Estimated by a model fitted to DFT

Formula & Symmetry & System & Functional & Remark & Result \\
\hline
hexagonal GaN & - & C replacing a N atom next to an extra, interstitial Cu atom & ML-predicted HSE06 & shallow levels aren't counted & transition level for +1/0 relative to the VBM 1.04 eV \\
β-Ga2O3 & C2/m & Al_Ga-Ta_Ga complex & ML-estimated HSE06 & shallow levels aren't counted & thermodynamic charge transition level (+2/+1) from the valence band 3.33 eV \\